Approximate values: calculated results with some random noise added.

Entry for substitutional B on the Ga or In site at the In0.5Ga0.5P/GaAs(001) heterointerface (incorporated dose: 0.78x10^14 at/cm2): approximate r2SCAN meta-GGA shift in band alignment of In0.5Ga0.5P with respect to GaAs = about 0.01 eV.
For reference, the approximate HSE06 (VASP, unrelaxed) segregation energy ΔE_seg vs. bulk for Ga for Ge in the film (site 13, with 8 Ti and 1 Si as neighbours) at a contact of amorphous Ti0.50(Si,Ge)0.50 on Si0.5Ge0.5, sample 3 is -0.2 eV.
Approximate r2SCAN+rVV10 with HSE06 band edges | a vertical HfNBr/MoSi2N4 heterostructure of monolayers (remark: this method failed a lab check: barrier for holes) | VBM of MoSi2N4 relative to HfNBr | about 0.88 eV
The approximate r2SCAN meta-GGA number for the metastable (−/2−) thermodynamic transition level above the valence band edge of a defect pair of a Ge-for-La substitution and a Ge-for-La substitution (Ge_La–Ge_La) in A-type lanthanum sesquioxide is about 2.11 eV.
Question: For Cu in Ni at 600 K, what is the segregation energy at the most favorable site in approximate r2SCAN meta-GGA? Answer: about -0.3 eV.
Approximate HSE06 hybrid DFT predicts the E_mig within the (0 0 1) plane for vacancy-assisted diffusion of substitutional F on O sites in tetragonal tin(II) oxide (charge state +1) to be about 1.1 eV.
We consider vacancy-assisted diffusion of substitutional Al on Si sites in elemental silicon (Si) (charge state 0, unpaired electrons: 1), for which the approximate r2SCAN meta-GGA migration barrier in all three dimensions is 1.54 eV.
For a defect pair of a vacant Si site and a C-for-Si substitution (Va_Si–C_Si) in zinc-blende Si0.5Ge0.5 (chemically ordered alloy) (remark: C_Si–v_Si(-2) can rearrange into a lower defect; C_Si–v_Si can rearrange into a lower defect; C_Si(0) can rearrange into a lower defect), the approximate r2SCAN meta-GGA binding energy of the complex for C_Si× + Va_Si′′ ⇌ (C_Si-Va_Si)′′ (> 0 is attractive) is about 0.11 eV.
At the approximate HSE06 hybrid DFT level, the binding energy of the complex for neutral defects (> 0 is attractive) for Al on Si's site next to Sc on Si's site in 4H-SiC (P63mc) is 0.58 eV.
Turning to a defect pair of a W-for-Hf substitution and a Sr-for-Hf substitution (W_Hf–Sr_Hf) in monoclinic hafnium(IV) oxide (P21/c, No. 14), the approximate HSE06 hybrid DFT (2−/3−) thermodynamic transition level below the conduction band edge amounts to 0.3 eV.
Property: segregation energy ΔE_seg vs. bulk; system: As substituting for Si in plane 2 (site 4, 4 Si neighbors) at the a-Pt0.50Si0.50/Si interface, sample 2; approximate r2SCAN (Ansatz, on VASP's structure) value: about -0.80 eV.
The approximate r2SCAN meta-GGA data give the E(dopant in In0.5Al0.5As) − E(dopant in InP) for substitutional Be on the Al or In site at the In0.5Al0.5As/InP(001) heterointerface (incorporated dose: 1.43x10^14 at/cm2) as -0.08 eV.
What does approximate r2SCAN meta-GGA give for the binding energy of the complex for P_Ge• + Va_Ge′ ⇌ (P_Ge-Va_Ge)× (> 0 is attractive) of P on Ge's site next to a vacancy of Ge in α-quartz GeO2 (P3121) (remark: the host may rearrange around P_Ge–v_Ge(0); P_Ge–v_Ge can rearrange into a lower defect; v_Ge can rearrange into a lower defect)? about 1.9 eV.
For the binding energy of the complex for neutral defects (> 0 is attractive) for Al on Ti's site next to Mg on Ti's site in rutile TiO2 (P42/mnm) (remark: sensitive to the host's soft mode), the approximate HSE06 hybrid DFT value is about 0.32 eV.
With exchange and correlation described by approximate HSE06 hybrid DFT, the VBM of In0.5Ga0.5P relative to GaAs for the interface between In0.5Ga0.5P and the GaAs(001) substrate is about -0.5 eV.
